Surrogate-model predictions

low quartz (SiO2), Ca in place of one Si atom paired with a Be_i interstitial
functional: ML-HSE06
association energy for Ca_Si(-1) + Be_i(+2) → Ca_Si–Be_i(+1): 3.98 eV

β-Ga2O3, vanadium hopping between interstitial positions, q=+2
functional: surrogate HSE06
migration barrier: 1 eV

crystalline InGaZnO4, with Ga and Zn ordered in rows, Mg in place of one In atom paired with W replacing a Ga atom
functional: ML-predicted HSE06
remark: shallow levels aren't counted
+1/0 ionization level above the VBM: 2.87 eV

zinc-blende SiGe, extra Be atom between lattice sites adjacent to C on the Ge sublattice, an ordered alloy
functional: ML-predicted HSE06
remark: shallow levels aren't counted
(+2/+1) level measured from the valence band maximum: 0.04 eV

rock-salt MgO, Ca_Mg substitutional defect directly beside substitutional Na on the Mg site
functional: estimated HSE06
binding energy (positive if they attract) (between neutral defects): 0.24 eV

BeO (P63mc), +1 state of diffusing In interstitials, wurtzite
functional: ML-estimated r2SCAN
migration energy: 1.24 eV

m-ZrO2, F_i-K_i pair
functional: ML-HSE06
binding energy with the Fermi level at the conduction band's bottom: 0.49 eV

orthorhombic YF3, As in interstitial configuration carrying total charge +5
functional: estimated HSE06
migration enthalpy: 2.22 eV

germanium, interstitial F next to interstitial Li
functional: ML-HSE06
stabilization energy of the pair in F_i(-1) + Li_i(+1) → F_i–Li_i(0): 0.55 eV

wurtzite AlN, complex of In at a site normally held by Al and Ta at a site normally held by Al at nearest-neighbour separation
functional: surrogate HSE06
remark: shallow levels aren't counted
transition level above valence band (+1/0): 4.31 eV

Si3N4 (P63/m), Zn in interstitial configuration in charge state 0, β-phase
functional: ML-estimated r2SCAN
activation energy for migration: 0.12 eV

alpha-Al2O3 (R-3c), Fe on Al's site next to Lu on Al's site
functional: ML-HSE06
remark: shallow levels aren't counted
position of the 0/-1 level above the VBM: 4.19 eV

ZrSiO4 (I41/amd), complex of C on the Si site and interstitial Co
functional: ML-estimated HSE06
binding energy for E_F pinned at mid-gap: 0.96 eV

4H-SiC (P63mc), Zn replacing a C atom beside As substituting for Si
functional: surrogate HSE06
remark: shallow levels aren't counted
+2/+1 thermodynamic level (from VBM): 0.14 eV

HfO2 (Pca21), nearest-neighbour configuration of a single Zr atom replacing Hf and the H_i defect
functional: surrogate HSE06
energy gain upon Zr_Hf(0) + H_i(-1) → Zr_Hf–H_i(-1): 0.11 eV

zinc-blende BAs, interstitial Zr atom with charge +4
functional: ML-r2SCAN
migration energy: 2.82 eV

ZnS (F-43m), Ni on interstitial sites carrying total charge +2, zinc-blende
functional: estimated r2SCAN
long-range migration barrier: 0.72 eV

2H-MoS2 (P63/mmc), complex of substitutional antimony on the molybdenum sublattice and a molybdenum vacancy
functional: ML-predicted HSE06
energy released by the reaction Sb_Mo(-1) + v_Mo(0) → Sb_Mo–v_Mo(-1): 0.49 eV

rhombohedral LaAlO3, Sn atom occupying an Al lattice site next to a vanadium interstitial defect
functional: ML-HSE06 hybrid DFT
binding energy Eb (positive = bound) for Sn_Al (q = +1) + vanadium_i (q = 0) → (Sn_Al-vanadium_i) (q = +1): 0.26 eV

In0.5Ga0.5As, with In and Ga in alternate (001) planes (the real alloy is mostly random), Fe substituting for Ga paired with a Si_In substitution
functional: surrogate HSE06
remark: shallow levels aren't counted
thermodynamic +1/0 level above the valence band: 0.09 eV

zinc-blende GaAs, nearest-neighbor pair of a K_Ga substitution and Be replacing a Ga atom
functional: ML-HSE06
remark: shallow levels aren't counted
energy of the -1/-2 transition above the valence band top: 0.71 eV

rutile (TiO2), Be_i interstitial beside a V_O vacancy
functional: ML-estimated HSE06
reaction energy gain for v_O(+1) + Be_i(+1) → v_O–Be_i(+2): 0.24 eV

wurtzite ZnO, Ge_Zn-V_O complex
functional: ML-estimated HSE06
binding energy (positive if they attract) (Ge_Zn(+2) + v_O(0) → Ge_Zn–v_O(+2)): 0.43 eV

C-type Sc2O3, C on O's site next to Ca on Sc's site
functional: ML-HSE06
remark: shallow levels aren't counted
ε(+5/+3) referenced to the valence band edge: 2.49 eV

wurtzite GaN, first-neighbour pair formed by interstitial H and interstitial Be
functional: ML-HSE06
remark: shallow levels aren't counted
+3/+1 level, VBM-referenced: 1.44 eV

CdTe, Be on the Cd site paired with a Cd vacancy in charge state -2, zinc-blende
functional: ML-HSE06
diffusion barrier: 1.62 eV

ZnTe, +2 state of diffusing Mn interstitials, zinc-blende
functional: ML-predicted r2SCAN
activation energy for migration: 0.48 eV

zinc-blende InP, nearest-neighbour configuration of one Si atom in place of a host In atom and a single Ca atom replacing In
functional: surrogate HSE06
equilibrium binding energy at the conduction band's bottom: 0.41 eV

α-SnO, nearest-neighbour configuration of P on the Sn sublattice and the Sn vacancy
functional: estimated HSE06
pair binding energy (P_Sn(+1) + v_Sn(-2) → P_Sn–v_Sn(-1)): 0.79 eV

C (Fd-3m), vanadium (V, which isn't a vacancy) on C's site next to interstitial F
functional: ML-predicted hybrid DFT (HSE06)
remark: shallow levels aren't counted
ε(-1/0) − Ev: 3.61 eV

rutile GeO2, interstitial H atom adjacent to one C atom in place of a host O atom
functional: surrogate HSE06
remark: shallow levels aren't counted
depth of the 0/-1 level below the CBM: 1.71 eV

2H-WSe2 (P63/mmc), one O atom in place of a host Se atom directly beside Ba occupying one W site
functional: estimated HSE06
remark: shallow levels aren't counted
+1/0 ionization level above the VBM: 0.08 eV